Learned estimates of DFT results for materials that may not exist (not simulated directly):

At the ML-HSE06 level, Zn on Na's site in Na3La2YS6 (C2/m) (remark: further charges may be stable) shows a (0/1-) acceptor level above the valence band of 2.99 eV. At the ML-r2SCAN+rVV10 level, a dilute As impurity in bismuth (R-3m) shows a ΔH_sol (elemental solute reference) of 0.29 eV. According to ML-r2SCAN, Ba1 Na2 O1 (001) (I4/mmm) has a workfunction of 2.39 eV. At the ML-r2SCAN+rVV10 with HSE06 band edges level, the NaCl-type NaI(110)/hexagonal BN(0001) interface shows an Ev(film) - Ev(substrate) of 0.78 eV. According to ML-r2SCAN, amorphous Sc47Al28Si25 oxide (remark: a learned potential made the glass) has a ΔE_form of -3.31 eV per atom. At the ML-r2SCAN level, Ca2Ni2In (Cmmm) shows an intrinsic resistivity at 300 K of 14.1 uOhm cm. According to ML-r2SCAN, carbon nitride (P31c) has an electron band mass of 2.61 m_e. At the ML-r2SCAN and r2SCAN+rVV10 level, Al2In3Ga3As8 (P4mm) shows a clamped-ion dielectric permittivity ε(∞) of 10.9. At the ML-r2SCAN+rVV10 level, Bi1 In3 (I-42d) shows a predicted bandgap energy of 0.00 eV. According to ML-r2SCAN, B at the C position in silicon carbide (P63mc) (remark: further charges may be stable) has a (1+/0) donor level above the valence band of 0.18 eV. According to ML-r2SCAN, O4 Sr2 Zr1 (I4/mmm) has a hole eff. mass of 1.83 m_e. According to ML-r2SCAN+rVV10, Ag1 Pd1 Tl1 (P63/mmc) has a shear modulus of 22.9 GPa.